Surrogate-model predictions

| Formula | Symmetry | System | Theory | Result |
|---|---|---|---|---|
| β-Si3N4 | - | lanthanum in place of one silicon atom next to an oxygen atom at an interstitial site | estimated HSE06 | fixed-charge binding energy (q = -2) 0.33 eV |
| 4H-SiC | P63mc | Ga on C's site next to Ga on Si's site | ML-estimated HSE06 | complex binding energy with E_F at the conduction band's bottom -0.81 eV |
| HfO2 | Pca21 | complex of the H_i defect and Se occupying one O site at nearest-neighbour separation | ML-HSE06 | binding energy of the neutral pair 0.24 eV |
| beta-Ga2O3 | C2/m | Te on O's site next to Zr on Ga's site | ML-estimated HSE06 | binding energy, neutral complex from neutral partners -0.23 eV |